Neural-network predictions

ML-r²SCANh run on Bi6 O20 P4 Sr1 (P-1) finished: electronic permittivity = 4.05
ML-r²SCAN run on Au1 Ca5 Pt2 (I4/mcm) finished: shear modulus = 19.2 GPa